Machine-learning estimates, not calculations

According to ML-estimated r2SCAN+rVV10, a TaNi3(100)/CuBS2(103) stack (remark: this method failed a lab check: work of separation) has a separation work of 1.92 J/m2.
According to ML-estimated r2SCAN+rVV10, a cubic GeTe(100)/TlBiTe2(10-14) stack has a separation work of 0.5 J/m2.
According to ML-estimated r2SCAN+rVV10, a Zr(10-10)/SrH2(100) stack (remark: this method failed a lab check: work of separation) has a separation work of 1.72 J/m2.
According to ML-estimated r2SCAN+rVV10, a Sc5Si3(10-10)/MoP(10-10) stack has a separation work of 3.36 J/m2.